Calculated results with some random noise added

approximate HSE06 predicts that F on the O site next to Sc replacing a Hf atom in monoclinic HfO2 has a binding energy (positive if they attract) (between neutral defects) of 6.07 eV.
approximate HSE06 predicts that the first-neighbour pair formed by interstitial N and B occupying one Al site in wurtzite AlN has a binding energy for all-neutral constituents of 1.4 eV.
approximate HSE06 gives the Ga_Hf-N_O complex in Hf0.5Zr0.5O2 in hafnia's polar orthorhombic form, with Hf and Zr in alternate (001) planes a binding energy (positive if they attract) (Ga_Hf(-1) + N_O(+3) → Ga_Hf–N_O(+2)) of 1.64 eV.
approximate HSE06 gives the In_Ga-Si_Ga complex in wurtzite GaN a neutral-state association energy of -0.46 eV.
approximate HSE06 gives substitutional C on the P site and P occupying one In site side by side in cubic InP (space group F-43m) a binding energy (positive if they attract) (C_P(-1) + P_In(+1) → C_P–P_In(0)) of 0.56 eV.
approximate HSE06 gives Se on S's site next to a vacancy of Mo in molybdenite (MoS2) (space group P63/mmc) a binding energy (attraction positive) for Se_S(0) + v_Mo(-1) → Se_S–v_Mo(-1) of 0.29 eV.
approximate HSE06 gives the nearest-neighbour pair of Ga substituting for In and one Si atom in place of a host In atom in bixbyite In2O3 a binding energy with the Fermi level at mid-gap of 0.15 eV.
approximate HSE06 gives Mg replacing a Zr atom beside Ca substituting for Zr in monoclinic ZrO2 (remark: the host may rearrange around Ca_Zr–Mg_Zr(0); the host may rearrange around Ca_Zr(0)) an energy lowering upon pairing, Ca_Zr(0) + Mg_Zr(0) → Ca_Zr–Mg_Zr(0) of 1.14 eV.
approximate HSE06 gives the nearest-neighbour configuration of substitutional B on the Ga site and Be at a site normally held by Ga in zinc-blende GaAs a binding energy (positive if they attract) (B_Ga(0) + Be_Ga(-1) → B_Ga–Be_Ga(-1)) of -0.63 eV.
approximate HSE06 gives a nearest-neighbor pair of gallium at a zinc site and an aluminum atom occupying a zinc site in wurtzite ZnO a binding energy, neutral complex from neutral partners of -0.45 eV.
approximate HSE06 gives the Zr-on-Y substitution paired with Hf at a site normally held by Y at nearest-neighbour distance in bixbyite Y2O3 a binding energy (positive if they attract) (Fermi level at the conduction band's bottom) of 0.21 eV.
approximate HSE06 gives a Si_i interstitial beside Al at a Si site in Si-I (remark: Al_Si–Si_i(+1) has rearranged away from the named sites) a binding energy (Fermi level at mid-gap) of 1.98 eV.
approximate HSE06 gives B on N's site next to C on N's site in h-BN (space group P63/mmc) (remark: B_N(+1) may not be converged) an association energy for B_N(+1) + C_N(0) → B_N–C_N(+1) of 1.91 eV.
approximate HSE06 gives Ge on La's site next to N on O's site in hexagonal La2O3 (remark: the host may rearrange around N_O(+2)) a binding energy (positive if they attract) (Ge_La(+1) + N_O(+2) → Ge_La–N_O(+3)) of 0.76 eV.
approximate HSE06 gives substitutional Y on the Ti sublattice beside Mg on the Ti site in anatase TiO2 a binding energy (Fermi level at the conduction band's bottom) of -0.44 eV.
approximate HSE06 predicts that the V_Sn defect adjacent to F at a site normally held by O in rutile SnO2 (remark: the host may rearrange around F_O–v_Sn(+1); F_O–v_Sn can rearrange into a lower defect; v_Sn(0) can rearrange into a lower defect; the host may rearrange around v_Sn(0); v_Sn can rearrange into a lower defect) has a pair binding energy for a Fermi level at mid-gap of 1.47 eV.
approximate HSE06 gives Mg at a site normally held by Ga and F occupying one O site side by side in β-Ga2O3 (space group C2/m) a pair binding energy for a Fermi level at the host's own trapped hole's level of 0.18 eV.
approximate HSE06 predicts that a complex of P on the Si site and an extra, interstitial H atom in 3C-SiC (space group F-43m) has a binding energy associated with P_Si(+1) + H_i(-1) → P_Si–H_i(0) of 0.45 eV.
approximate HSE06 gives N in place of one O atom beside substitutional Ca on the La sublattice in rhombohedral LaAlO3 (remark: Ca_La–N_O(+6) may not be converged) a binding energy (positive if they attract) (Ca_La(+1) + N_O(+4) + h⁺ → Ca_La–N_O(+6)) of 2.19 eV.
approximate HSE06 gives the N_O substitutional defect as a nearest neighbour of a single O atom replacing N in Si2N2O (space group Cmc21) a binding energy, neutral complex from neutral partners of 3.1 eV.
approximate HSE06 predicts that C on S's site next to Re on W's site in tungstenite (WS2) (space group P63/mmc) (remark: the donor level of Re_W is probably too deep) has a neutral binding energy of 0.62 eV.
approximate HSE06 gives the nearest-neighbour pair of substitutional Ga on the Al site and Ca substituting for Al in α-Al2O3 a complex binding energy, Ca_Al(+2) + Ga_Al(0) → Ca_Al–Ga_Al(+2) of 0.19 eV.
approximate HSE06 gives a B_Ge substitution paired with an extra, interstitial hydrogen atom in zinc-blende SiGe (an ordered alloy) a binding energy of the pair in charge state 0 of 0.7 eV.
approximate HSE06 predicts that a nearest-neighbor pair of a sodium atom at an interstitial site and substitutional zirconium on the silicon sublattice in alpha-quartz SiO2 (space group P3221) has a binding energy with the Fermi level at the valence band's top of -0.07 eV.